Estimated by a model fitted to DFT

estimated r2SCAN+rVV10 predicts that Pm-3m LiTl(110) on Cmc21 BaZnF4(010) (remark: this method failed a lab check: work of separation) has a work of separation W_sep of 0.7 J/m².
estimated r2SCAN+rVV10 predicts that I4/mmm NbPd3(001) on I4/mmm Ba3In2O6(001) (remark: this method failed a lab check: work of separation) has a work of separation W_sep of 2.1 J/m².
estimated r2SCAN+rVV10 predicts that YSi (001) (Cmcm) deposited on Hf₂Ge (211) (I4/mcm) has a work of separation W_sep of 2.4 J/m².
estimated r2SCAN+rVV10 gives Fm-3m ZrN(100) on R-3m MgCN2(01-12) (remark: this method failed a lab check: work of separation) a work of separation W_sep of 1.4 J/m².
estimated r2SCAN+rVV10 gives Fm-3m NdS(100) on P-3m1 La2O2S(0001) (remark: this method failed a lab check: work of separation) a work of separation W_sep of 0.9 J/m².
estimated r2SCAN+rVV10 predicts that Im-3m Fe(110) on Pbam PbZrO3(001) (remark: this method failed a lab check: work of separation) has a work of separation W_sep of 1.5 J/m².
estimated r2SCAN+rVV10 gives I41/a CaMoO4(001) on Pmc21 AlGaN2(100) [wurtzite (11-20)] a work of separation W_sep of 2.2 J/m².
estimated r2SCAN+rVV10 predicts that La₂Zr₂O₇ (110) (Fd-3m) deposited on Sr₂SnS₄ (100) (Ama2) has a work of separation W_sep of 0.8 J/m².
estimated r2SCAN+rVV10 predicts that SrPd₂ (100) (Fd-3m) deposited on Al₅C₃N (0001) (P6₃/mmc) (remark: this method failed a lab check: work of separation) has a work of separation W_sep of 1.7 J/m².
estimated r2SCAN+rVV10 predicts that V (100) (Im-3m) deposited on VNi₃ (112) (I4/mmm) has a work of separation W_sep of 4.5 J/m².
estimated r2SCAN+rVV10 gives CrB₄ (001) (Pnnm) deposited on Ni₃Si (110) (Pm-3m) a work of separation W_sep of 4.8 J/m².
estimated r2SCAN+rVV10 gives CrB₄ (001) (Pnnm) deposited on Ru (10-11) (P6₃/mmc) a work of separation W_sep of 5.1 J/m².
estimated r2SCAN+rVV10 gives Zr₂InN (0001) (P6₃/mmc) deposited on Co₂MnAl (100) (Fm-3m) a work of separation W_sep of 4.6 J/m².
estimated r2SCAN+rVV10 predicts that ilmenite-type ZnTiO₃ (0001) covered by La (111) (remark: this method failed a lab check: a work of adhesion's change between two substrates) has a work of separation W_sep of 2.2 J/m².
estimated r2SCAN+rVV10 gives Ru (10-10) (P6₃/mmc) deposited on Ti₂AlC (0001) (P6₃/mmc) a work of separation W_sep of 5.9 J/m².
estimated r2SCAN+rVV10 gives YCu₅ (0001) (P6/mmm) deposited on Co₂MnSi (111) (Fm-3m) a work of separation W_sep of 3.6 J/m².